These calculated values have been blurred a little, so none is exact

[approximate HSE06] monoclinic HfO2 (space group P21/c), nearest-neighbour configuration of a single Ti atom replacing Hf and an interstitial N atom (remark: Ti_Hf–N_i(-3) can rearrange into a lower defect; Ti_Hf–N_i can rearrange into a lower defect): position of the -1/-3 level above the VBM = 3.3 eV
[approximate HSE06] zinc-blende AlAs, nearest-neighbor pair of the As vacancy and the Al vacancy (remark: v_Al can rearrange into a lower defect): binding energy (positive if they attract) (v_Al(0) + v_As(+1) → v_Al–v_As(+1)) = 2.31 eV
[approximate HSE06] sinoite (Si2N2O), Al on Si's site next to C on N's site: binding energy for all-neutral constituents = 0.13 eV
[approximate HSE06] wurtzite AlN, B at an Al site next to a N interstitial: transition level above valence band (+1/0) = 1.11 eV
[approximate r2SCAN] CoSi2 (space group Fm-3m), Nb migration by the vacancy mechanism, fluorite-type, on Co's site, paired with a vacancy of Co: migration barrier (in all three dimensions) = 2.99 eV
[approximate HSE06] cubic GaAs, Si-on-Ga substitution in the first coordination shell of the Be_Ga substitutional defect: binding energy of the neutral pair = 1.83 eV
[approximate HSE06] rock-salt MgO, N on the O sublattice as a nearest neighbour of a single N atom replacing O: ε(-1/-2) referenced to the valence band edge = 3.33 eV
[approximate HSE06] bixbyite In2O3, nearest-neighbor pair of Zr substituting for In and substitutional Mo on the In sublattice: energy gain upon Mo_In(+1) + Zr_In(+1) → Mo_In–Zr_In(+2) = 0.35 eV
[approximate HSE06] cubic CdTe, Cd vacancy and the As_Te substitutional defect side by side (remark: the host may rearrange around As_Te–v_Cd(-1); As_Te–v_Cd can rearrange into a lower defect): thermodynamic -1/-2 level above the valence band = 0.57 eV
[approximate HSE06] wurtzite ZnO (space group P63mc), Cu on Zn's site next to S on O's site (remark: Cu_Zn–S_O can rearrange into a lower defect; at or just beyond a band edge in HSE06): 0/-1 level relative to the VBM = 3.29 eV
[approximate HSE06] wurtzite GaN, one P atom in place of a host N atom immediately neighbouring As at a site normally held by N: binding energy when E_F lies at the valence band's top = 1.66 eV
[approximate HSE06] A-La2O3, V_O defect directly beside interstitial H (remark: the atom fills the vacancy): neutral binding energy = 2.34 eV